Q: What does ML-r²SCAN give for orthorhombic KTaB2O6 in No. 31?
A: The stiffness matrix element C66 is 34.2 GPa.